Machine-learning estimates, not calculations

Rh(111)–TaN-terminated TaN(10−11) (tungsten carbide type) interface | ML-r2SCAN+rVV10 (remark: this method has passed no lab check, and failed one on pairs that react) | separation work: 4.06 J m⁻²
PtCoO2(01-12) [R-3m]/SrF2(110) [Fm-3m] interface | ML-r2SCAN+rVV10 (remark: this method failed a lab check: work of separation) | ideal work of separation (W_sep): 0.71 J m⁻²